Estimates, from a fitted model

For each compound: ML-estimated band gap [eV]; ML-estimated Debye temperature [K]; ML-estimated thermal conductivity [W/(m K)]; ML-estimated formation enthalpy [eV/atom]; ML-estimated Young's modulus [GPa]
SnB1.6Al0.4, 0.98, 480, 31, 0.01, 180
In0.99Ga0.04As0.96P0.01, 0.47, 250, 10, -0.29, 71
TiCuO3, 2.52, 450, 4.1, -2.30, 140
Cd0.7Zn0.3S, 2.68, 250, 5.6, -0.84, 58
LaCu3S3, 1.64, 290, 0.9, -1.07, 80
monoclinic ZrAg2S2.95O0.05 [P21/m, #11], 1.55, 200, 0.47, -0.95, 50
Nd3BaBr11, 4.54, 170, 0.39, -2.30, 33
Cs0.75Rb2.25LaCl6, 6.51, 150, 0.68, -2.42, 19